compound, symmetry, method, reflectivity for light of wavelength 450 nm [%]
Y2PtAuSi4, Amm2, ML-r²SCAN, 50